CuBS2 in I-42d, Mg on Cu's site by ML-r²SCAN with HSE06 band edges (remark: further charges may be stable) -> (+1/0) charge transition level above the VBM 2.69 eV
Si (110)/Ti3Rh5 interface, with Sb segregation by ML-r²SCAN with HSE06 band edges (remark: this method failed a lab check) -> ΦBn 0.48 eV
Fm-3m Cu(111) on R-3m MgCN2(01-12) by ML-r²SCAN+rVV10 with HSE06 band edges (remark: this method failed a lab check) -> ΦBn 2.56 eV
ZrO2–crystalline HfSnC2 interface, with 2 O/nm² at the interface by ML-r2SCAN meta-GGA (remark: a learned potential made the glass; this method failed a lab check) -> effective work function (EWF) 3.72 eV
Ni (nickel) in Pm-3n, Al in dilute solid solution by ML-r2SCAN meta-GGA -> heat of solution ΔH_sol from the pure element -1.50 eV
Sr2CdAsP in Cmc21 by ML-r²SCAN+rVV10 -> mh* 0.49 m0
AlCdSbS in R3m, Os-on-Sb substitution (OsSb), in the growth limit that most favours this defect by ML-r²SCAN+rVV10 with HSE06 band edges (remark: further charges may be stable) -> ΔHf (EF = E_VBM + Eg/2) 3.01 eV
W10GaTa2Sc2Mg5 in Pm, (10-3) surface by ML-DFT-LDA -> vacuum work function 4.24 eV
LiInGe (lithium indium germanide) in F-43m, (111) surface by ML-r²SCAN+rVV10 -> E_surf 0.81 J/m²
InVAl5Ti9Hf2 in P3m1 by ML-r2SCAN meta-GGA -> shear modulus 64 GPa
SnBe2GeP4 in I-4 by ML-r2SCAN meta-GGA -> direction-averaged phonon thermal conductivity of the isotopically pure crystal at 300 K from the Boltzmann transport equation with r2SCAN 45 W/(m K)
C (carbon) in P63/mmc, Si in dilute solid solution by ML-r²SCAN+rVV10 -> heat of solution ΔH_sol from the pure element 4.62 eV